ML estimates for known or invented materials.

Crystal & Theory & Remark & Mass per unit volume [g cm⁻³] \\
\hline
amorphous Zr₅₂Ca₄₈ & ML-r2SCAN & a learned potential made the glass & 3.38 \\
amorphous Pt50Al34Zr16 oxide & ML-r2SCAN+rVV10 & a learned potential made the glass & 6.28 \\
amorphous 91.8HfO₂·3.1Sc₂O₃·5.2SiO₂ & ML-r2SCAN+rVV10 & a learned potential made the glass & 8.88 \\
amorphous 50ZrO₂·19Nb₂O₅·31SiO₂ & ML-r2SCAN+rVV10 & a learned potential made the glass & 4.29 \\
amorphous 54SnO₂·40ZnO·6HfO₂ & ML-r2SCAN+rVV10 & a learned potential made the glass & 6.55 \\
amorphous Fe₈₄Ga₃P₁₃ & ML-r2SCAN & a learned potential made the glass & 7.31 \\
amorphous Ge₁₄Sb₂₄Se₆₂ & ML-r2SCAN+rVV10 & a learned potential made the glass & 4.76 \\
amorphous Ba₀.₃₇Si₀.₃₅Al₀.₂₈O₀.₈₇₃N₀.₄₁₁ & ML-r2SCAN+rVV10 & a learned potential made the glass & 4.09 \\